Estimates for ideal, clean interfaces

La(001) bonded to LaPO₄(010) (monazite type) by ML-estimated r2SCAN+rVV10 (remark: this method failed a lab check: a work of adhesion's change between two substrates) → ideal work of separation 0.82 J/m2
L12 NbRh₃(100) covered by hexagonal Ti₅Si₃(101̄0) by ML-estimated r2SCAN+rVV10 → ideal work of separation 5.11 J/m2
tetragonal Sr₂ZnN₂(001) covered by tetragonal ZnSnP₂(100) by ML-estimated r2SCAN+rVV10 → ideal work of separation 0.89 J/m2
cubic MgSe₂(100) covered by orthorhombic Nb₅B₆(010) by ML-estimated r2SCAN+rVV10 (remark: this method failed a lab check: work of separation) → ideal work of separation 2.94 J/m2
hexagonal LaGa₂(0001) covered by rhombohedral Y₂C(0001) by ML-estimated r2SCAN+rVV10 → ideal work of separation 2.63 J/m2
hexagonal Mg(0001) covered by bcc W(110) by ML-estimated r2SCAN+rVV10 → ideal work of separation 2.77 J/m2
hexagonal Ru₂B₃(101̄2) covered by cubic BaMoO₃(100) by ML-estimated r2SCAN+rVV10 → ideal work of separation 2.53 J/m2
hexagonal Sc₂O₂S(0001) covered by kagome CoSn(0001) by ML-estimated r2SCAN+rVV10 (remark: this method failed a lab check: work of separation) → ideal work of separation 0.94 J/m2
orthorhombic BaZnF₄(010) covered by cubic Ag₃PO₄(110) by ML-estimated r2SCAN+rVV10 → ideal work of separation 0.63 J/m2
Pm-3m BaMoO3(111) on Pm-3m ScPt3(111) by ML-estimated r2SCAN+rVV10 → ideal work of separation 4.1 J/m2
Pm-3m HoTl(111) on Fddd Ag2SeO4(001) by ML-estimated r2SCAN+rVV10 (remark: this method failed a lab check: work of separation) → ideal work of separation 3.59 J/m2
CuAu(101) bonded to Sr-terminated SrZrO₃(010) (orthorhombic perovskite type) by ML-estimated r2SCAN+rVV10 (remark: this method failed a lab check: a work of adhesion's change between two substrates) → ideal work of separation 0.93 J/m2
cuprite Cu₂O(110) covered by TaN(101̄0) (P6̄m2) by ML-estimated r2SCAN+rVV10 (remark: this method failed a lab check: work of separation) → ideal work of separation 1.29 J/m2
Pnma LaScO3(001) on P63/mmc MoS2(0001) by ML-estimated r2SCAN+rVV10 → ideal work of separation 0.44 J/m2
Ru(0001) bonded to Si-terminated V₃Si(111) (A15 type) by ML-estimated r2SCAN+rVV10 (remark: this method has passed no lab check, and failed one on pairs that react) → ideal work of separation 4.83 J/m2
tetragonal Nb₄O₅(101) covered by rhombohedral Pt₃Te₄(0001) by ML-estimated r2SCAN+rVV10 → ideal work of separation 1.3 J/m2